Estimated by a model fitted to DFT

| Formula | Space group | Case | Functional | Result |
|---|---|---|---|---|
| alpha-Al2O3 | - | substitutional B on the Al sublattice next to B replacing an Al atom | estimated HSE06 | complex binding energy, B_Al(+1) + B_Al(+1) → B_Al–B_Al(+2) 0.81 eV |
| Hf0.5Zr0.5O2 in hafnia's polar orthorhombic form, with Hf and Zr in alternate (001) planes | - | Mn at a site normally held by Hf in the first coordination shell of Zn on the Zr sublattice | ML-HSE06 | binding energy in the neutral charge state 0.72 eV |
| cubic diamond (C) | - | Sn on C's site next to interstitial Li | surrogate HSE06 | complex binding energy, Sn_C(0) + Li_i(0) → Sn_C–Li_i(0) 1.37 eV |
| zinc-blende GaP | - | nearest-neighbour configuration of substitutional S on the P site and the Mo-on-Ga substitution | ML-estimated HSE06 | association energy for Mo_Ga(+1) + S_P(+1) → Mo_Ga–S_P(+2) -0.15 eV |
| hexagonal GaN | - | complex of a Be atom at an interstitial site and an extra, interstitial Fe atom | ML-HSE06 | binding energy (positive if they attract) (between neutral defects) 0.6 eV |
| zinc-blende ZnTe | - | nearest-neighbour configuration of the Zr-on-Zn substitution and the Cl interstitial | surrogate HSE06 | binding energy (attraction positive) for Zr_Zn(0) + Cl_i(-1) → Zr_Zn–Cl_i(-1) 0.43 eV |
| monoclinic ZrO2 | - | substitutional Y on the Zr sublattice next to an extra, interstitial Li atom | estimated HSE06 | neutral-state association energy 4.88 eV |
| anatase TiO2 | - | nearest-neighbor pair of Nb replacing a Ti atom and a Mo atom occupying a Ti site | ML-predicted HSE06 | binding energy (Fermi level at the conduction band's bottom) -0.01 eV |
| h-BN | P63/mmc | nearest-neighbour configuration of Ga occupying one B site and substitutional N on the B site | ML-predicted HSE06 | binding energy with the Fermi level at the conduction band's bottom 1.11 eV |
| CuAu-I ordered InGaAs2 | P-4m2 | Ca on Ga's site next to Ga on In's site, an ordered alloy | ML-estimated HSE06 | binding energy (Fermi level at the conduction band's bottom) 0.08 eV |
| hexagonal La2O3 | P-3m1 | complex of a single Li interstitial and N occupying one O site at nearest-neighbour separation | estimated HSE06 | binding energy (positive if they attract) (Fermi level at mid-gap) 0.31 eV |
| bixbyite In2O3 | Ia-3 | interstitial Cl and a vacancy left by a missing In atom side by side | ML-predicted HSE06 | neutral complex dissociation energy 2.35 eV |